# Properties predicted by machine learning for real and hypothetical materials (not simulated directly)

We ran ML-r2SCAN meta-GGA on Mn2CrO6 (P42/mnm, No. 136) and found that its static dielectric constant is 22.6.